# Approximate values from a learned model

| formula | symmetry | case | method | result |
|---|---|---|---|---|
| SrCu3Al2 | P-3m1 | (0001) surface | ML-DFT (r2SCAN) | work function 2.31 eV |
| Sr2CuO3 | Immm, no. 71 | Sr vacancy (Vac(Sr)) diffusion, ion charge: 2, path: the easiest | ML-HSE06 on a learned potential's paths | migration barrier 1.38 eV |